Within ML-r²SCAN+U, Zn4Ca2SbAsO12 in No. 15 (remark: without LO-TO splitting) is found to have a highest-frequency Γ mode without LO–TO splitting of 754 cm^-1.

A (20-1) slab of SnGa6O10F2 in No. 8 was studied in ML-r2SCAN, where its IP equals 8.41 eV.

Within ML-r²SCAN+rVV10 with HSE06 band edges, a NbB(010) (Cmcm) contact on HgCdTe2(100) (P-4m2) [zincblende (110)] (remark: this method failed a lab check) is found to have a φBn of -0.35 eV.

Within ML-HSE06, the (001) surface of CsHGe2S5 in Pnma (from the bulk band edges) is found to have an IP of 6.02 eV.